Machine-learning estimates, not calculations

BaPdS2(110)/tetragonal HfO2(100)
functional: ML-estimated r2SCAN+rVV10
ideal work of separation: 0.8 J/m^2

P63/mmc Mg(0001) on P63/mmc Cr2AlC(10-10)
functional: ML-estimated r2SCAN+rVV10
ideal work of separation: 1.8 J/m^2

LuVO4(100)/tetragonal ZrO2(101)
functional: ML-estimated r2SCAN+rVV10
ideal work of separation: 1.4 J/m^2

Mo2B(001)/Ga(001)
functional: ML-estimated r2SCAN+rVV10
ideal work of separation: 3.4 J/m^2

AuSn(10-11)/Mg(10-10)
functional: ML-estimated r2SCAN+rVV10
ideal work of separation: 1.9 J/m^2

Fm-3m Cu(111) on Cmce Ga(001)
functional: ML-estimated r2SCAN+rVV10
ideal work of separation: 2.5 J/m^2

LaGa2(0001)/TaN(10-10) [P-6m2]
functional: ML-estimated r2SCAN+rVV10
ideal work of separation: 2.8 J/m^2

YbHg(111)/YbIn(111)
functional: ML-estimated r2SCAN+rVV10
ideal work of separation: 2.3 J/m^2

Mo2C(010)/fcc Co(111)
functional: ML-estimated r2SCAN+rVV10
ideal work of separation: 4.4 J/m^2

Im-3m Ta(110) on I-42d CdSnP2(110)
functional: ML-estimated r2SCAN+rVV10
remark: this method failed a lab check: work of separation
ideal work of separation: 3.1 J/m^2

V3B2(110)/VB2(10-11)
functional: ML-estimated r2SCAN+rVV10
ideal work of separation: 5.7 J/m^2

In6S7(100)/SrMg2As2(0001)
functional: ML-estimated r2SCAN+rVV10
ideal work of separation: 0.7 J/m^2

Bi2Te2Se(0001)/CaCd2P2(0001)
functional: ML-estimated r2SCAN+rVV10
ideal work of separation: 0.5 J/m^2

Pm-3n V3Ge(100) on Pm-3m TmAu(100)
functional: ML-estimated r2SCAN+rVV10
ideal work of separation: 3.1 J/m^2

TaNi3(010)/Ba5Sb4(201)
functional: ML-estimated r2SCAN+rVV10
remark: this method failed a lab check: work of separation
ideal work of separation: 2.4 J/m^2

LaCd(110)/KLaO2(10-14)
functional: ML-estimated r2SCAN+rVV10
remark: this method failed a lab check: work of separation
ideal work of separation: 0.8 J/m^2